compound; symmetry; case; method; remark; transition level above valence band (+1/0) [eV]
InGeSe; R3̄m, rhombohedral; Cu substitutional on Se; ML-DFT-HSE06; further charges may be stable; 0.22
Bi2ZnZrO6; R3; I on O's site; ML-DD-RSH-CAM; further charges may be stable; 3.97